ML-DFT-r2SCAN gives the interface between NbAl and SiO2 (remark: a learned potential made the glass; this method failed a lab check) a Φ_m,eff of 4.02 eV.

ML-DFT-r2SCAN predicts that Mg3CdSc8Se16 [P-4m2, No. 115] has a modulus of rigidity (G) of 23.8 GPa.

ML-DFT-r2SCAN predicts that Ta2Hg2Pt3O13 [R-3m] has an average linear thermal expansion coefficient at 300 K of 4.8 ppm/°C.

ML-r²SCANh predicts that Ba3ZnO4 [R-3c, No. 167] has a static ε_r of 21.6.

an ML model of a dielectric-dependent hybrid + spin-orbit coupling predicts that the LaScO3/BiLuO3 interface, strained to SrTiO3 (001) (remark: this method failed a lab check) has a valence-band edge of the first layer above that of the second layer of -1.09 eV.

ML-r²SCAN+rVV10 predicts that monolayer WSSe (Se side down) in contact with V (110) has a work of adhesion W_adh for rigid separation of 1.49 J/m2.

ML-DFT-r2SCAN predicts that a neutral strontium vacancy in Sr3GaRhO6 [R-3c, No. 167] (Sr-rich) has an E_f of 6.78 eV.

ML-HSE06 + spin-orbit coupling gives In0.5Al0.5As/In0.8125Ga0.1875As0.25P0.75 on InAs(001) (remark: this method failed a lab check) a valence-band edge of the first layer above that of the second layer of -0.02 eV.

ML-DFT-r2SCAN gives the dilute limit of In doping in fcc Ga a dissolution energy from the elemental solute of 0.51 eV.

ML-DFT-r2SCAN gives amorphous Y42Si37Ti21 oxide (remark: a learned potential made the glass) a per-atom formation energy of -3.34 eV/atom.

ML-DFT-r2SCAN predicts that amorphous Ti69Nb19Zr12 alloy (at.%) (remark: a learned potential made the glass; the modulus is about 15% above a fully relaxed glass's) has a modulus of elasticity in tension of 82 GPa.

ML-DFT-r2SCAN predicts that the (001) surface of Pu3Al [P4mm] has a surface energy σ of 1.14 J/m2.